Estimated by a model fitted to DFT

crystal & symmetry & case & functional & remark & result \\
\hline
HfO2 & Pca21 & Mg occupying one Hf site paired with the Lu-on-Hf substitution at nearest-neighbour distance & ML-HSE06 & shallow levels aren't counted & transition level above valence band (0/-1) 1.01 eV \\
4H-SiC & - & 1NN complex of substitutional O on the C site with an extra Ni atom between lattice sites & ML-predicted HSE06 & shallow levels aren't counted & +2/+1 level, VBM-referenced 1.47 eV \\
diamond cubic Si & Fd-3m & complex of S in place of one Si atom and a Li interstitial & ML-estimated HSE06 & shallow levels aren't counted & transition level for +1/0 relative to the VBM 1.05 eV \\
Hf0.5Zr0.5O2 in hafnia's polar orthorhombic form, with Hf and Zr in alternate (001) planes & - & N interstitial in the first coordination shell of the Mg_Hf substitutional defect & estimated HSE06 & shallow levels aren't counted & +1/0 level, VBM-referenced 1.83 eV \\
bixbyite In2O3 & - & S substituting for O next to Si at an O site & ML-estimated HSE06 & shallow levels aren't counted & thermodynamic charge transition level (+8/+6) from the valence band 0.51 eV \\
β-Ga2O3 & - & W-on-Ga substitution directly beside substitutional Si on the Ga site & surrogate HSE06 & shallow levels aren't counted & E(+4/+3) − E_VBM 1.56 eV \\
hexagonal La2O3 & - & Mg_La-Cu_i pair & estimated HSE06 & shallow levels aren't counted & thermodynamic 0/-2 level above the valence band 4.71 eV \\
anatase (TiO2) & - & B replacing a Ti atom paired with a F atom occupying an O site & surrogate HSE06 & shallow levels aren't counted & location of ε(+1/0) above the valence band edge 0.81 eV \\